CsPaOSe2 (#4), carbon interstitial defect, growth conditions giving the lowest defect formation energy by ML-r²SCAN+rVV10 with HSE06 band edges (remark: further charges may be stable) → formation energy with Fermi level in mid gap 3.79 eV
GeSiS3 (#14), substitutional vanadium on the germanium site, growth conditions giving the lowest defect formation energy by ML-r²SCAN+rVV10 with HSE06 band edges (remark: further charges may be stable) → formation energy with Fermi level in mid gap 1.26 eV
NaLi3S2 (#12), substitutional fluorine on the sulfur site, growth conditions giving the lowest defect formation energy by ML-r²SCAN with HSE06 band edges (remark: further charges may be stable) → formation energy with Fermi level in mid gap 0.40 eV
SrSeO4 (strontium selenate) (#141), oxygen self-interstitial, growth conditions giving the lowest defect formation energy by ML-r²SCAN with HSE06 band edges (remark: further charges may be stable) → formation energy with Fermi level in mid gap 3.01 eV
Na4TaNb3O12 (#146), sodium-on-niobium antisite defect, growth conditions giving the lowest defect formation energy by ML-r²SCAN with HSE06 band edges (remark: further charges may be stable) → formation energy with Fermi level in mid gap 3.15 eV
Ca5NpN5 (#12), nitrogen-on-neptunium antisite defect, growth conditions giving the lowest defect formation energy by ML-r²SCAN with HSE06 band edges (remark: further charges may be stable) → formation energy with Fermi level in mid gap 4.95 eV
bismutocolumbite (bismuth niobate), niobium-site vacancy, growth conditions giving the lowest defect formation energy by ML-r²SCAN with HSE06 band edges (remark: further charges may be stable) → formation energy with Fermi level in mid gap 4.07 eV
Cu2InAlSeS3 (#1), substitutional tin on the indium site by an ML model of the study of a defect (r²SCAN, against HSE06's band edges) (remark: further charges may be stable) → defect's formation energy in mid-gap, under the growth that favours it 0.59 eV
ZnAg2GeTeS3 (P212121), Zn vacancy, in the growth that favours it most by ML-r²SCAN with HSE06 band edges (remark: further charges may be stable) → formation energy with Fermi level in mid gap 0.67 eV
ScAlO3 (Pnma), Cl on O's site, in the growth that favours it most by ML-r²SCAN with HSE06 band edges (remark: further charges may be stable) → formation energy with Fermi level in mid gap 2.60 eV
Sr(OH)Cl (strontium hydroxychloride) (#62), chlorine self-interstitial, growth conditions giving the lowest defect formation energy by ML-r²SCAN with HSE06 band edges (remark: further charges may be stable) → formation energy with Fermi level in mid gap 2.05 eV
Na3Np2TiS6 (#12), substitutional promethium on the neptunium site, growth conditions giving the lowest defect formation energy by ML-r²SCAN+rVV10 with HSE06 band edges (remark: further charges may be stable) → formation energy with Fermi level in mid gap 0.30 eV
Zn2(SO4)(OH)2 (#15), hydrogen-site vacancy, growth conditions giving the lowest defect formation energy by ML-r²SCAN with HSE06 band edges (remark: further charges may be stable) → formation energy with Fermi level in mid gap 1.40 eV
calciotantite (CaTa4O11), nitrogen interstitial defect by an ML model of the study of a defect (r²SCAN, against HSE06's band edges) (remark: further charges may be stable) → defect's formation energy in mid-gap, under the growth that favours it 4.26 eV
BaNbSbO6 (#163), substitutional silicon on the antimony site, growth conditions giving the lowest defect formation energy by ML-r²SCAN with HSE06 band edges (remark: further charges may be stable) → formation energy with Fermi level in mid gap 1.86 eV
Zn2SnGeAs4 (#82), zinc-on-germanium antisite defect by an ML model of the study of a defect (r²SCAN, against HSE06's band edges) (remark: further charges may be stable) → defect's formation energy in mid-gap, under the growth that favours it 0.42 eV
BaTaF7 (#205), substitutional dysprosium on the barium site, growth conditions giving the lowest defect formation energy by ML-r²SCAN with HSE06 band edges (remark: further charges may be stable) → formation energy with Fermi level in mid gap -1.21 eV
TiS2 (titanium disulfide) (#166), hydrogen interstitial defect by an ML model of the study of a defect (r²SCAN+rVV10, against HSE06's band edges) (remark: further charges may be stable) → defect's formation energy in mid-gap, under the growth that favours it 0.76 eV
Al2Ge2S7 (#31), aluminum-on-sulfur antisite defect, growth conditions giving the lowest defect formation energy by ML-r²SCAN+rVV10 with HSE06 band edges (remark: further charges may be stable) → formation energy with Fermi level in mid gap 3.45 eV
BaSi2O5 (barium disilicate) (#2), barium self-interstitial, growth conditions giving the lowest defect formation energy by ML-r²SCAN with HSE06 band edges (remark: further charges may be stable) → formation energy with Fermi level in mid gap 4.87 eV
ZnSnSbP (#9), zinc-site vacancy, growth conditions giving the lowest defect formation energy by ML-r²SCAN+rVV10 with HSE06 band edges (remark: further charges may be stable) → formation energy with Fermi level in mid gap 1.32 eV
La3BiO6 (R-3), interstitial Zn by an ML model of the study of a defect (r²SCAN, against HSE06's band edges) (remark: further charges may be stable) → defect's formation energy in mid-gap, under the growth that favours it 2.69 eV
K2MgSiSe4 (#121), hydrogen interstitial defect by an ML model of the study of a defect (r²SCAN, against HSE06's band edges) (remark: further charges may be stable) → defect's formation energy in mid-gap, under the growth that favours it 1.95 eV
alpha-CaCl2·4H2O, calcium-on-chlorine antisite defect, growth conditions giving the lowest defect formation energy by ML-r²SCAN with HSE06 band edges (remark: further charges may be stable) → formation energy with Fermi level in mid gap 3.39 eV